RbLiCrO₄ (No. 33) by ML-r²SCAN → electron effective mass 13 m0
crystalline NbWC₂/a-HfO₂ gate stack by ML-r²SCAN (remark: a learned potential made the glass) → W_sep (unrelaxed) 1.6 J/m2
CuH2TiO4 (R3m) by ML-r²SCAN → static k value 22
K₂Al₂SeS₃ (No. 5), sulfur-on-aluminum antisite defect (S_Al) by ML-r2SCAN with HSE06 band edges (remark: further charges may be stable) → ε(0/-1) − E_v 1.7 eV
ScZrZn3Ge (P63mc) by ML-r²SCAN → formation energy from the elements -0.5 eV/atom
BiRhSe (No. 198) by ML-r²SCAN → κ_L (avg., isotopically pure, 300 K, r2SCAN-BTE) 11 W/m-K
amorphous SiO2/HfO2 with an oxide layer of 50% Ce and 50% Nd by ML-r²SCAN (remark: a learned potential made the glass; this method failed a lab check; the HfO2 is largely crystalline) → V_th shift -0.51 V
P3̄m1 CaMg₂Bi₂(0001)/P6₃/mmc CuAlO₂(101̄0) junction by ML-r2SCAN+rVV10 (remark: this method failed a lab check) → interface separation energy 0.7 J/m2
amorphous S₀.₇₃Si₀.₂₇ by ML-r2SCAN+D3 (remark: a learned potential made the glass) → estimated energy gap excluding band tails 3.1 eV
amorphous Nb₀.₅₃Hf₀.₄₇O₂.₂₇ by ML-r²SCAN (remark: a learned potential made the glass) → static dielectric constant 20
ZnPtS2 (P2/m) by ML-r²SCAN → electron effective mass 0.4 m0
Mo (Im-3m), dilute Ca solute by ML-r²SCAN → solution energy relative to the elemental solute 2.9 eV